Rough figures, taken from calculations and perturbed at random.

This section concerns the gallium interstitial at site 1, surrounded by 4 Ge and 1 Si atoms, in an amorphous Ti₀.₃₃(Si,Ge)0.67 contact layer on Si₀.₅Ge₀.₅ (sample 1), whose energy change on segregation from the bulk in approximate r2SCAN (VASP, relaxed) is about -0.08 eV.
Modelling a Mg-on-Al substitution next to a N-on-O substitution (Mg_Al–N_O) in α-Al₂O₃ (remark: Mg_Al–N_O(-2) is lower with its parts further apart) with approximate r2SCAN meta-GGA, one finds that the pairing energy (energy cost of separating the pair) for Mg_Al¹⁻ + N_O¹⁻ -> (Mg_Al–N_O)²⁻ is about -1.3 eV.
For reference, the approximate LDA (VASP, mesh ang: 32) per-defect segregation energy for the Co Σ19(331) GB + N (interstitial, site 1) is -0.24 eV.
In this work, the unrelaxed interfacial separation energy per unit area for largely disordered Pd₃Ba/a-HfO₂ (remark: a learned potential made the glass) at the approximate r2SCAN meta-GGA level is about 1.8 J/m2.
Property: pairing energy (energy cost of separating the pair) for neutral defects; system: an Al-on-Si substitution next to the C vacancy (Al_Si–V_C) in β-SiC (remark: Al_Si(0) may not be converged); approximate HSE06 hybrid DFT value: 2.95 eV.
